Surrogate-model predictions for real and hypothetical materials (not calculations).

With ML-DFT (r2SCAN), we obtain for Mn3Rh9Al4 (space group Pmmm) a site magnetic moment (max.) of 3.82 Bohr magnetons.